Machine-learning estimates, not calculations

TiAl(101) coating on SnO2-terminated BaSnO<sub>3</sub>(001) by surrogate r2SCAN+rVV10 (remark: this method failed a lab check: a work of adhesion's change between two substrates) -> work of separation 3.13 J/m2
cubic TbHg(110)/rhombohedral Sb(0001) stack by surrogate r2SCAN+rVV10 -> work of separation 1.37 J/m2
cubic HoTl(110)/cubic InSb(110) stack by surrogate r2SCAN+rVV10 (remark: this method failed a lab check: work of separation) -> work of separation 1.37 J/m2
hexagonal AlTi<sub>4</sub>N<sub>3</sub>(0001)/orthorhombic V<sub>2</sub>C(110) stack by surrogate r2SCAN+rVV10 -> work of separation 4.52 J/m2
cubic LaH<sub>2</sub>(111)/monoclinic Nb<sub>2</sub>Se(001) stack by surrogate r2SCAN+rVV10 -> work of separation 1.33 J/m2
Pm-3m PdCu3(111) on Cmcm YSi(010) by surrogate r2SCAN+rVV10 -> work of separation 2.87 J/m2
orthorhombic Pd<sub>2</sub>B(110)/tetragonal TbAsO<sub>4</sub>(100) stack by surrogate r2SCAN+rVV10 (remark: this method failed a lab check: work of separation) -> work of separation 0.83 J/m2
tetragonal TiAl(101)/tetragonal KInTe<sub>2</sub>(100) stack by surrogate r2SCAN+rVV10 (remark: this method failed a lab check: work of separation) -> work of separation 1.07 J/m2
cubic Si(100)/orthorhombic SiS<sub>2</sub>(010) stack by surrogate r2SCAN+rVV10 -> work of separation 0.26 J/m2
TiSi<sub>2</sub>(111) (Fddd)/hexagonal Na<sub>3</sub>As(10-10) stack by surrogate r2SCAN+rVV10 (remark: this method failed a lab check: work of separation) -> work of separation 0.94 J/m2
tetragonal CuAu(001)/hexagonal Ti<sub>3</sub>Al(0001) stack by surrogate r2SCAN+rVV10 -> work of separation 3.75 J/m2
orthorhombic FeAl<sub>3</sub>Si<sub>2</sub>(100)/hexagonal Ti<sub>2</sub>AlC(0001) stack by surrogate r2SCAN+rVV10 -> work of separation 3.67 J/m2
tetragonal BaNb<sub>4</sub>O<sub>6</sub>(001)/hexagonal BN(0001) stack by surrogate r2SCAN+rVV10 (remark: this method failed a lab check: work of separation) -> work of separation 0.57 J/m2
hexagonal MoP(10-10)/orthorhombic NiSb<sub>2</sub>(010) stack by surrogate r2SCAN+rVV10 -> work of separation 1.21 J/m2
Im-3m Mo(111) on P-3m1 Sb2Te(0001) by surrogate r2SCAN+rVV10 -> work of separation 2.82 J/m2
tetragonal Ti<sub>4</sub>O<sub>5</sub>(001)/cubic SiC<sub>2</sub>N<sub>4</sub>(100) stack by surrogate r2SCAN+rVV10 (remark: this method failed a lab check: work of separation) -> work of separation 1.69 J/m2